Estimated by a model fitted to DFT

| Compound | Functional | Remark | Result |
|---|---|---|---|
| ZrSi(001)/K(111) | ML-predicted r2SCAN+rVV10 | - | work of interfacial separation 0.72 J m-2 |
| YB12(111)/Ti2GaN(0001) | ML-predicted r2SCAN+rVV10 | - | work of interfacial separation 8.61 J m-2 |
| P6/mmm AlB2(0001) on P21/m Ir4Si5(001) | ML-predicted r2SCAN+rVV10 | - | work of interfacial separation 3.24 J m-2 |
| Pd(001) on HfO2(001) (baddeleyite structure) | ML-predicted r2SCAN+rVV10 | this method failed a lab check: a work of adhesion's change between two substrates | work of separation (WoS) 1.45 J m-2 |
| P4/mmm CuAu(001) on Fm-3m Pb(100) | ML-predicted r2SCAN+rVV10 | - | work of interfacial separation 2.05 J m-2 |
| HgCdO2(100)/GeS(100) | ML-predicted r2SCAN+rVV10 | - | work of interfacial separation 0.65 J m-2 |
| PdAs2(110)/PdCoO2(01-12) | ML-predicted r2SCAN+rVV10 | - | work of interfacial separation 1.46 J m-2 |
| Pm-3m LaCd(100) on P6/mmm TaB2(10-11) | ML-predicted r2SCAN+rVV10 | - | work of interfacial separation 2.57 J m-2 |
| TiSi(110)/monoclinic BiVO4(010) | ML-predicted r2SCAN+rVV10 | this method failed a lab check: work of separation | work of interfacial separation 1.5 J m-2 |
| Zr(0001) on ZrN(001) (rock salt structure) | ML-predicted r2SCAN+rVV10 | this method has passed no lab check, and failed one on pairs that react | work of separation (WoS) 2.98 J m-2 |
| BaHCl(001)/BP(110) | ML-predicted r2SCAN+rVV10 | - | work of interfacial separation 0.32 J m-2 |
| Bi2O3(010)/AgInSe2(101) | ML-predicted r2SCAN+rVV10 | - | work of interfacial separation 0.79 J m-2 |